Values estimated by a neural network for possibly hypothetical materials (not first-principles results)

compound & space group & system & method & median v_g of heat-carrying phonons [km/s] \\
\hline
monoclinic Ru5GeO12 & C2/m, monoclinic & temperature: 300 K & ML-r2SCAN+U+rVV10 & 4.01 \\
cubic Pb2GaFeO6 & Fm-3m, cubic & temperature: 300 K & ML-r2SCAN+U & 2.40 \\
Ba2MnTeS2 & Pnma & at 300 K & ML-r2SCAN+rVV10 & 1.88 \\
rhombohedral K2PtTeO6 & R3, rhombohedral & temperature: 300 K & ML-r2SCAN & 2.68 \\
Tl2CdSiS4 & Aem2 & at 300 K & ML-r2SCAN+rVV10 & 1.29 \\
Cu2ZnTiSe4 & I-42m & at 300 K & ML-r2SCAN & 1.95 \\
triclinic TiMnCd2Ga2Se6 & P1, triclinic & temperature: 300 K & ML-r2SCAN & 1.67 \\
orthorhombic SrCaAl2Si2P6 & Ama2, orthorhombic & temperature: 300 K & ML-r2SCAN & 3.01 \\
orthorhombic AuVO3 & Pnna, orthorhombic & temperature: 300 K & ML-r2SCAN+U & 1.96 \\
Tl2Sr(SeO3)2 & R-3m & at 300 K & ML-r2SCAN & 1.46 \\
NbRhSO7 & Pca21 & at 300 K & ML-r2SCAN & 2.92 \\
orthorhombic BaZnNiS3 & Cmcm, orthorhombic & temperature: 300 K & ML-r2SCAN+rVV10 & 2.11 \\